Learned estimates of DFT results for known or invented materials (not simulated directly).

With ML-r2SCAN, we obtain for Zr2CrFe3 (P63/mmc) a plasma frequency ω_p of 2.29 eV.
Calculations on Al replacing Mg in magnesium metagermanate (Cmcm) with ML-r2SCAN with HSE06 band edges (remark: further charges may be stable) yield a trap level E_t − E_v (+1/0) of 4.74 eV.
Calculations on a-Hf0.95Al0.05O1.18N0.53 with ML-r2SCAN+rVV10 (remark: a learned potential made the glass) yield a modulus of elasticity of 164 GPa.
With ML-r2SCAN with HSE06's shift, we obtain for a-In62B30Sb8 (remark: a learned potential made the glass; this method failed a lab check) an estimated Tauc gap energy E_T of 0.98 eV.